{"compound": "a-In14Se78S8 (at.%)", "method": "ML-r²SCAN+rVV10", "remark": "a learned potential made the glass", "formation energy relative to the pure elements [eV per atom]": -0.12}